Calculated results with some random noise added

approximate HSE06 run on α-Al2O3, complex of substitutional Zn on the Al sublattice and a Zn atom occupying an Al site finished: +1/0 charge-state transition energy above the VBM = 0.72 eV